Machine-learning estimates, not calculations

Compound; Functional; Remark; Interfacial work of separation [J/m^2]
P-3m1 Sm2O2S(01-11) on Cmc21 BaZnF4(110); ML-predicted r2SCAN+rVV10; -; 1.06
TbZn (110)/SnTe (110) interface; ML-predicted r2SCAN+rVV10; this method failed a lab check: work of separation; 1.61
PtS (101)/BaSnO3 (110) interface; ML-predicted r2SCAN+rVV10; -; 1.14
TiAl (101) on a HfC (110) substrate; ML-predicted r2SCAN+rVV10; this method has passed no lab check, and failed one on pairs that react; 4.99
Pnma Cr3C2(001) on Fd-3m ZnAl2O4(100); ML-predicted r2SCAN+rVV10; this method failed a lab check: work of separation; 2.95
TbN (100)/AlP (100) interface; ML-predicted r2SCAN+rVV10; -; 1.64
Pm-3m Ti3InN(100) on R-3m CsICl2(11-20); ML-predicted r2SCAN+rVV10; this method failed a lab check: work of separation; 1.42
VH2 (110)/Dy2O3 (110) interface; ML-predicted r2SCAN+rVV10; this method failed a lab check: work of separation; 1.68
P6/mmm BaAg5(10-10) on I4122 CdAs2(110); ML-predicted r2SCAN+rVV10; this method failed a lab check: work of separation; 1.42
P6/mmm NbB2(0001) on P63/mmc Ru(10-11); ML-predicted r2SCAN+rVV10; -; 5.93
MnGa (001)/Li2CeP2 (0001) interface; ML-predicted r2SCAN+rVV10; this method failed a lab check: work of separation; 1.67
V6Si5 (010)/IrF3 (10-14) interface; ML-predicted r2SCAN+rVV10; this method failed a lab check: work of separation; 4.73
InGaO3 (11-20)/NiO (100) interface; ML-predicted r2SCAN+rVV10; -; 1.3
Nb(110) on PdSi(111) (MnP structure); ML-predicted r2SCAN+rVV10; this method has passed no lab check, and failed one on pairs that react; 3.8
Sn (101)/IrGe (001) interface; ML-predicted r2SCAN+rVV10; -; 2.03
Pnma BaCl2(100) on P212121 Rb2S5(001); ML-predicted r2SCAN+rVV10; -; 0.28
I4/mmm TaNi2(001) on P63/mmc LiO(0001); ML-predicted r2SCAN+rVV10; this method failed a lab check: work of separation; 2.3
Ga (010) on a CdF2 (111) substrate; ML-predicted r2SCAN+rVV10; this method failed a lab check: a work of adhesion's change between two substrates; 0.99
TiSi (001)/AgCu2PS4 (010) interface; ML-predicted r2SCAN+rVV10; this method failed a lab check: work of separation; 1.2
Fm-3m VH2(111) on P-421c Pd4Se(110); ML-predicted r2SCAN+rVV10; -; 2.77
MgPd (111)/ZrTe5 (010) interface; ML-predicted r2SCAN+rVV10; -; 1.23
NdGa2 (10-11)/LaCu2 (10-11) interface; ML-predicted r2SCAN+rVV10; -; 2.31
Pm-3m AuZn(110) on F-43m ZnSe(100); ML-predicted r2SCAN+rVV10; this method failed a lab check: work of separation; 1.01
Ti8C5 (01-12)/YPt2 (100) interface; ML-predicted r2SCAN+rVV10; -; 3.05